zinc zirconium telluride (Zn2ZrTe4) [R-3m, No. 166] by ML-DFT-r2SCAN => unscreened plasma frequency 0.9 eV
Mg5Ge3 [P63/mcm], Ge and Mg on each other's sites, charge: 0 by ML-DFT-r2SCAN => ΔE for site exchange of a nearby atom pair 2.0 eV
Ag2 S4 Si1 Zn1 [Pc, No. 7], point defect Sr_{Ag} by ML-DFT-HSE06 (remark: further charges may be stable) => (+/0) thermodynamic transition level above the valence band edge 2.9 eV
interface of Ba0.5Pb0.5ZrO3 with sodium tantalate, coherently strained to (001)-oriented Ba0.5Sr0.5Hf0.75Sn0.25O3 by an ML model of a dielectric-dependent hybrid with spin–orbit coupling (remark: this method failed a lab check) => valence band lineup (Ba0.5Pb0.5ZrO3 measured from NaTaO3) 0.4 eV
amorphous Nb0.06Si0.4Se0.54 by ML-r2SCAN+rVV10 (remark: a learned potential made the glass) => E-modulus 24 GPa
RhNb2O6 [P42/mnm], (110) surface by ML-DFT-r2SCAN => surface energy 0.8 J m-2
amorphous tantalum tellurium zirconium oxynitride (Te/(Ta+Te+Zr) = 0.2, Zr/(Ta+Te+Zr) = 0.05, N/(N+O) = 0.57) by ML-r2SCAN+rVV10 (remark: a learned potential made the glass) => ΔE_form -1.8 eV/atom
lanthanum(001) bonded to molybdenum monocarbide (10−11) by ML-r2SCAN+rVV10 (remark: this method failed a lab check) => ideal work of separation (W_sep) 2.9 J m-2
barium gallium niobium oxide (Ba4GaNbO8) [P21/c, No. 14] by ML-DFT-r2SCAN => ΔEf -2.9 eV/atom
amorphous Hf0.73Sr0.2La0.07O1.765 by ML-DFT-r2SCAN (remark: a learned potential made the glass) => εs 18
Mo2Os2Ru5Ag intermetallic [Pmmn, No. 59], (001) face by ML-RPBE => DFT-RPBE adsorption energy E_ads of N 0.7 eV
Ag4 Bi1 In1 La1 Sc1 Se8 [I-4m2, No. 119] by ML-DFT-HSE06 => predicted Eg 0.8 eV